B10H2F4O2S (P-1) / ML-r2SCAN+rVV10 / density: 1.9 g/cm³